the HgAl5Zr4N7(0001) surface [P-3m1] was studied in ML-LDA, where its electron work function equals 4.53 eV.
Within ML-r2SCAN, the Zn2Pt2LaCa(10-10) surface [P-3m1] is found to have an electron work function of 3.36 eV.